# Estimates from a network trained on simulations for known or invented materials

formula; space group; case; method; result
AuAl2 (111)/InSe monolayer junction; -; -; ML-r2SCAN+rVV10; unrelaxed separation energy per unit area 0.5 J m⁻²
Ir; Fm-3m; dilute Ge solute; ML-DFT (r2SCAN); E_sol relative to the pure solute element 0.5 eV